These calculated values have been blurred a little, so none is exact

At the approximate hybrid DFT (HSE06) level, the complex formed by sulfur replacing nitrogen and silicon replacing boron in cubic boron nitride shows a binding energy of the complex ((S_{N}–Si_{B})^•• formed from S_{N}^• + Si_{B}^•, > 0 is attractive) of -2.39 eV.
At the approximate hybrid DFT (HSE06) level, the complex formed by nitrogen replacing oxygen and nitrogen replacing oxygen in rhombohedral perovskite LAO shows a (4+/3+) CTL above the VBM of 1.16 eV.